{"formula": "C2/m Sb2AsS2(20-1) on 6H SiC(0001)B", "xc": "ML-r²SCAN+rVV10", "interface dipole barrier [eV]": -0.5}
{"formula": "F-43m ScNiBi(110) on Pm-3m SrTiO3(110)", "xc": "ML-r²SCAN+rVV10", "interface dipole barrier [eV]": 0.0}
{"formula": "R-3m MgB9N (0001)/P-4m2 AlInAs2 (001) [zincblende (100)] stack", "xc": "ML-r²SCAN+rVV10", "interface dipole barrier [eV]": 0.4}
{"formula": "P6/mmm YSi2(10-10) on Fd-3m Si(110)", "xc": "ML-r²SCAN+rVV10", "interface dipole barrier [eV]": -0.3}
{"formula": "I4/mmm La2O2Te (103)/Fm-3m KCl (100) stack", "xc": "ML-r²SCAN+rVV10", "interface dipole barrier [eV]": 1.0}
{"formula": "R-3c GaBO3 (10-14)/P-42_1m AgYTe2 (001) stack", "xc": "ML-r²SCAN+rVV10", "interface dipole barrier [eV]": 0.3}
{"formula": "Pmmn CuTe(001) on Fm-3m K2Te(111)", "xc": "ML-r²SCAN+rVV10", "interface dipole barrier [eV]": 1.1}
{"formula": "Fm-3m Pt(111) on P42/mnm MgSb2O6(100)", "xc": "ML-r²SCAN+rVV10", "interface dipole barrier [eV]": -1.0}
{"formula": "Fm-3m Li2O (111)/P-3m1 HfS2 (0001) stack", "xc": "ML-r²SCAN+rVV10", "interface dipole barrier [eV]": -1.1}
{"formula": "P6_3mc AlN (0001)A/Pmc2_1 ScAlN2 (010) [wurtzite (10-10)] stack", "xc": "ML-r²SCAN+rVV10", "interface dipole barrier [eV]": 1.5}
{"formula": "Fm-3m Ar (110)/I4_1/a SrZnF4 (001) stack", "xc": "ML-r²SCAN+rVV10", "interface dipole barrier [eV]": -0.2}
{"formula": "P-3m1 ThCu2P2 (0001)/Cmce P (010) stack", "xc": "ML-r²SCAN+rVV10", "interface dipole barrier [eV]": 0.1}
{"formula": "R-3m RbDyS2 (11-20)/P-1 In4Sn3O12 (001) stack", "xc": "ML-r²SCAN+rVV10", "interface dipole barrier [eV]": -1.1}
{"formula": "Fm-3m NaBr (100)/Pnma CaSnO3 (001) stack", "xc": "ML-r²SCAN+rVV10", "interface dipole barrier [eV]": -0.8}
{"formula": "R-3m RbTbSe2 (10-14)/P2_1/c ZrO2 (110) stack", "xc": "ML-r²SCAN+rVV10", "interface dipole barrier [eV]": 0.3}
{"formula": "Pm-3m VIr3 (100)/Pnnm RuSb2 (010) stack", "xc": "ML-r²SCAN+rVV10", "interface dipole barrier [eV]": 0.5}
{"formula": "P4/nmm LaSF(001) on P21/c SrBiO3(010)", "xc": "ML-r²SCAN+rVV10", "interface dipole barrier [eV]": 1.2}
{"formula": "Fm-3m CaS (100)/Fm-3m YN (100) stack", "xc": "ML-r²SCAN+rVV10", "interface dipole barrier [eV]": 0.0}
{"formula": "Fm-3m TaC(100) on F-43m ZnTe(110)", "xc": "ML-r²SCAN+rVV10", "interface dipole barrier [eV]": -0.8}
{"formula": "Fm-3m ScSe (100)/Fm-3m GeTe (110) stack", "xc": "ML-r²SCAN+rVV10", "interface dipole barrier [eV]": -1.2}
{"formula": "Fm-3m Cu (100)/F-43m ZnTe (110) stack", "xc": "ML-r²SCAN+rVV10", "interface dipole barrier [eV]": 0.2}
{"formula": "P2_12_12_1 Ag2GeO3 (010)/R3m MoS2 (0001) stack", "xc": "ML-r²SCAN+rVV10", "interface dipole barrier [eV]": 0.7}
{"formula": "Cmce Ba2PdF6 (100)/R-3m SrCN2 (11-20) stack", "xc": "ML-r²SCAN+rVV10", "interface dipole barrier [eV]": 0.8}
{"formula": "Pm-3m FeNi3 (110)/R-3m Ba2PCl (0001) stack", "xc": "ML-r²SCAN+rVV10", "interface dipole barrier [eV]": 0.5}